Machine-learning estimates, not calculations

In(001)/Pt(110) by surrogate r2SCAN+rVV10 => work of separation 3.78 J/m²
TiGa3(101)/SrSi6N8(010) by surrogate r2SCAN+rVV10 (remark: this method failed a lab check: work of separation) => work of separation 2.08 J/m²
LaMg2(111)/PtSb(10-10) by surrogate r2SCAN+rVV10 => work of separation 2.43 J/m²
VP(10-10)/NaCl(100) by surrogate r2SCAN+rVV10 (remark: this method failed a lab check: work of separation) => work of separation 0.21 J/m²
P63/mmc Ti(0001) on Pm-3m RuAl(110) by surrogate r2SCAN+rVV10 => work of separation 5.09 J/m²
BiInO3(100)/SrSnO3(001) by surrogate r2SCAN+rVV10 => work of separation 2.52 J/m²
P63/mmc Ti3AlC2(0001) on R-3m MoB2(01-12) by surrogate r2SCAN+rVV10 => work of separation 4.18 J/m²
NaMgF3(101)/Bi2TeO6(010) by surrogate r2SCAN+rVV10 => work of separation 1.35 J/m²
F-43m ScPdSb(110) on P-62m CaP(10-10) by surrogate r2SCAN+rVV10 => work of separation 1.64 J/m²
NbGa3(001)/LiRhO2(10-14) by surrogate r2SCAN+rVV10 (remark: this method failed a lab check: work of separation) => work of separation 2.22 J/m²
Pm-3n Mo3Ga(110) on Fm-3m ZrO2(110) by surrogate r2SCAN+rVV10 (remark: this method failed a lab check: work of separation) => work of separation 2.26 J/m²
CoGa3(100)/SnS2(0001) by surrogate r2SCAN+rVV10 (remark: this method failed a lab check: work of separation) => work of separation 0.84 J/m²
PrB6(111)/Yb(111) by surrogate r2SCAN+rVV10 => work of separation 1.96 J/m²
BaMg2P2(0001)/SrMg2Bi2(0001) by surrogate r2SCAN+rVV10 => work of separation 0.86 J/m²
MoB2(10-14)/Y2BiO2(101) by surrogate r2SCAN+rVV10 => work of separation 1.42 J/m²
YB2(10-10)/CeO2(110) by surrogate r2SCAN+rVV10 (remark: this method failed a lab check: work of separation) => work of separation 3.57 J/m²
I4/mcm KN3(001) on Pnnm RuP2(101) by surrogate r2SCAN+rVV10 => work of separation 0.87 J/m²
Immm CsO(010) on P4/nmm Ba2OTe(001) by surrogate r2SCAN+rVV10 => work of separation 0.36 J/m²
Ta4N5(100)/TiSi2(001) (Fddd) by surrogate r2SCAN+rVV10 => work of separation 3.16 J/m²
Sr(0001)/Nb3Au(111) by surrogate r2SCAN+rVV10 => work of separation 2.24 J/m²
P6/mmm LaCu2(10-11) on P-3m1 Cs2PtC2(10-10) by surrogate r2SCAN+rVV10 (remark: this method failed a lab check: work of separation) => work of separation 0.36 J/m²
Au(110)/HfB2(10-11) by surrogate r2SCAN+rVV10 => work of separation 2.89 J/m²
hexagonal C(0001)/Be2C(111) by surrogate r2SCAN+rVV10 (remark: this method failed a lab check: work of separation) => work of separation 0.39 J/m²
Pd(111)/KBr(001) interface by surrogate r2SCAN+rVV10 (remark: this method failed a lab check: a work of adhesion's change between two substrates) => work of separation 0.59 J/m²
Pnma LaAsTe(001) on I4/mmm Ba2HfS4(110) by surrogate r2SCAN+rVV10 => work of separation 0.76 J/m²
Pt5Se4(001)/Pd2B(010) by surrogate r2SCAN+rVV10 => work of separation 1.85 J/m²
Ag(100)/Ba3P4(110) by surrogate r2SCAN+rVV10 (remark: this method failed a lab check: work of separation) => work of separation 0.96 J/m²
Pm-3m TiIr3(111) on Pnma SrCaGe(001) by surrogate r2SCAN+rVV10 (remark: this method failed a lab check: work of separation) => work of separation 2.46 J/m²
CoGa3(001)/BaHCl(101) by surrogate r2SCAN+rVV10 (remark: this method failed a lab check: work of separation) => work of separation 1.06 J/m²
PdTe2(0001)/TiSi2(001) (Fddd) by surrogate r2SCAN+rVV10 => work of separation 1.56 J/m²
TaB(010)/Ti3AlC2(0001) by surrogate r2SCAN+rVV10 => work of separation 5.38 J/m²
NbAu2(10-10)/MoO3(100) by surrogate r2SCAN+rVV10 (remark: this method failed a lab check: work of separation) => work of separation 2.82 J/m²